Estimated by a model fitted to DFT

Within surrogate HSE06, Ga at a site normally held by Zr immediately neighbouring the O interstitial in monoclinic ZrO2 in P21/c (remark: shallow levels aren't counted) is found to have a charge transition level (+2/+1) below the conduction band minimum of 4.67 eV.
Ge on Si's site next to Nb on Si's site in 4H-SiC was studied in ML-predicted HSE06 (remark: shallow levels aren't counted), where its CBM-referenced depth of ε(0/-1) equals 0.55 eV.
Mo on Si's site next to O on Zr's site in zircon, ZrSiO4 was studied in ML-predicted HSE06 (remark: shallow levels aren't counted), where its +2/+1 level below the conduction band minimum equals 3.86 eV.
Within estimated HSE06, the As_O substitutional defect and the Y-on-Hf substitution on neighbouring sites in monoclinic HfO2 (remark: shallow levels aren't counted) is found to have a CBM-referenced depth of ε(+1/0) of 3.25 eV.
Within estimated HSE06, a single Li atom replacing Al as a nearest neighbour of one Ba atom in place of a host Al atom in wurtzite AlN in P63mc (remark: shallow levels aren't counted) is found to have an energy of the -1/-2 transition below the conduction band bottom of 3.43 eV.
Within surrogate HSE06, a nearest-neighbor pair of interstitial Ga and substitutional F on the Sb sublattice in zinc-blende GaSb (remark: shallow levels aren't counted) is found to have a +1/-1 level below the conduction band minimum of 0.14 eV.
Within ML-predicted HSE06, lithium in place of one gallium atom paired with an oxygen interstitial in monoclinic Ga2O3 (remark: shallow levels aren't counted) is found to have a +2/+1 thermodynamic level below the CBM of 3.33 eV.